| crystal | method | remark | predicted band gap (tail states excluded) [eV] |
|---|---|---|---|
| a-Ge₇S₁₁Se₈₂ | ML-r²SCAN+D3 | a learned potential made the glass | 1.72 |